Q: What does ML-RPBE give for the (0001) facet of VNbGaC [P-3m1]?
A: The DFT-RPBE CH3 adsorption energy is -0.18 eV.